the MgIr (111) surface (Pm-3m) was studied in ML-DFT-r2SCAN, where its vacuum work function equals 4.22 eV.